# A fitted model's guesses (not first-principles results)

- Ga2 Li1 Pd9 Si6 (I4/mmm): ML-r²SCAN intrinsic resistivity at 300 K 24 μΩ·cm
- amorphous Al67Si33 oxynitride with 16% N: ML-r2SCAN with HSE06's shift (remark: a learned potential made the glass; this method failed a lab check) estimated Tauc-plot optical bandgap 5.5 eV
- Pd/diamond(100) interface: ML-r²SCAN γ_int 3.7 J/m²
- SrWO4 (I41/a), interstitial O: ML-r2SCAN with HSE06 band edges (remark: further charges may be stable) (+/0) defect level above the top of the valence band 1.0 eV
- Ru1 Ta4 W3 Zr2 (R-3m): ML-r²SCAN plasma frequency ω_p 4.7 eV
- Ca2MgAl3 (R-3m): ML-r2SCAN+rVV10 estimated bandgap energy 0.0 eV
- amorphous As9Ge13Sb36Se42: an ML model of a learned potential ρ 5.2 g/cm³
- BaCaGa2 (Cmcm), (011) surface: ML-r²SCAN E_vac − E_F 2.5 eV
- Ga2 Mg1 Rh1 (Cmcm): ML-r²SCAN formation energy from the elements -0.5 eV per atom
- monolayer MoSi2N4 on NbC(100): ML-r2SCAN+rVV10 with HSE06 band edges (remark: this method failed a lab check) n-type Schottky barrier 0.0 eV
- O in Ni at 900 K: ML-r²SCAN grain boundary segregation free energy -1.3 eV
- In9Os17Al6 (Fm-3m): ML-r²SCAN modulus of elasticity in shear 94 GPa
- amorphous Se81Si2Te17: ML-r2SCAN+rVV10 (remark: a learned potential made the glass) ρ 4.5 g/cm³
- TiO2(112) [I41/amd] on a Ge(100) substrate: ML-r2SCAN+rVV10 with HSE06 band edges valence band offset (TiO2 relative to Ge) -3.4 eV
- Mo2C/GaN(000-1) interface: ML-r²SCAN γ_int 1.0 J/m²
- Ac2 Mg1 O6 Ti1 (R-3): ML-r²SCAN estimated bandgap energy 3.7 eV
- Ca2 Pd4 Sb1 Te3 (P-4m2): ML-r²SCAN formation energy from the elements -0.8 eV per atom
- PrP3O9·5H2O (P-1): ML-r2SCAN+rVV10 (remark: 4f levels left out) estimated bandgap energy 6.2 eV
- amorphous Nb0.56Hf0.44O2.28: ML-r2SCAN+rVV10 (remark: a learned potential made the glass) ρ 6.3 g/cm³
- Ag1 Al1 S4 Zn2 (I-42m), (001)-oriented surface, from the bulk band edges: ML-r²SCAN IP 5.9 eV
- amorphous As46Ge15Se39: ML-r2SCAN+D3 (remark: a learned potential made the glass) energy of formation per atom 0.0 eV per atom
- SrVO3/Si(100) interface, with segregated Sc: ML-r2SCAN with HSE06 band edges (remark: this method failed a lab check) n-type Schottky barrier 0.4 eV
- AuGa2/GaN(10-10) interface: ML-r²SCAN γ_int 1.2 J/m²
- 4H-SiC–a-Hf0.8Ti0.2O2 interface: ML-r2SCAN with hybrid band edges (remark: a learned potential made the glass; this method failed a lab check) conduction band offset (Hf0.8Ti0.2O2 minus 4H-SiC) 0.4 eV
- Ba2 Bi5 Pd3 (P-4m2): ML-r²SCAN plasma frequency ω_p 3.5 eV
- ZrSiSe–PtTe2 monolayer interface: ML-r2SCAN+rVV10 with HSE06 band edges (remark: this method failed a lab check) n-type Schottky barrier 0.9 eV
- amorphous Sn0.57In0.19Zr0.13Ga0.11O1.85: ML-r²SCAN (remark: a learned potential made the glass) zero-frequency dielectric constant 15
- SrCa5Se6 (C2/m): ML-r²SCAN bulk modulus B 51 GPa
- Cs4 O3 Pu3 Rb1 Se9 (Pbcm): ML-r2SCAN+U and HSE06 high-frequency dielectric constant 5.0
- SrScAgTe3 (P21/m): ML-HSE estimated bandgap energy 1.0 eV
- InSbS3(001) on a MgAl2O4(111) substrate: ML-r2SCAN+rVV10 with HSE06 band edges valence band offset (InSbS3 relative to MgAl2O4) 0.8 eV
- F3 Li1 Zn1 (C2/m): ML-r2SCAN+rVV10 hole effective mass 4 m0